Machine-learning estimates, not calculations

We ran ML-r2SCAN+rVV10 on cubic CdS (100) covered by pyrite-type CuS$_2$ (100) (remark: this method failed a lab check: work of separation) and found that its work of separation (WoS) is 0.54 J/m². When bcc W (110) covered by C15 HfMo$_2$ (111) is calculated with ML-r2SCAN+rVV10, the work of separation (WoS) is 6.13 J/m². We ran ML-r2SCAN+rVV10 on P63mc ZnS(0001)B on P-3m1 ZrSe2(0001) and found that its work of separation (WoS) is 0.23 J/m². We ran ML-r2SCAN+rVV10 on Ta (110) bonded to B-type pentoxide-structured Ta$_2$O$_5$ (111) (remark: this method failed a lab check: a work of adhesion's change between two substrates) and found that its interfacial cleavage energy is 2.27 J/m².